# Estimates from a network trained on simulations (not calculations)

ML-r2SCAN+rVV10 run on MnGaIn2Si5As2 in P21/m, monoclinic finished: predicted band gap = 0.00 eV
ML-r2SCAN run on Mn5Si3 in I4/mcm finished: predicted band gap = 0.00 eV
ML-HSE06 with spin–orbit coupling run on In0.375Ga0.625As0.75P0.25/InAs0.625Sb0.375 on GaAs(001) (remark: this method failed a lab check) finished: valence-band offset (In0.375Ga0.625As0.75P0.25 minus InAs0.625Sb0.375) = -0.85 eV
ML-r2SCAN run on Hg3As2P4Pd3O21 in P-1, triclinic finished: conduction-band effective mass = 2.06 m_0
an ML model of an optimally tuned hybrid with spin-orbit coupling run on Al2CuBiAsS4 in Pc, monoclinic finished: predicted band gap = 1.38 eV
ML-r2SCAN+rVV10 run on Zn3Sn2Sb4 in C2/m, monoclinic finished: plasma frequency ωp = 4.06 eV
ML-r2SCAN run on Pt2MnGe in Cmcm, orthorhombic finished: plasma frequency ωp = 4.80 eV
ML-r2SCAN+rVV10 run on Tl2Pb6Se6IF in Pm-3m, cubic finished: modulus of rigidity = 22.9 GPa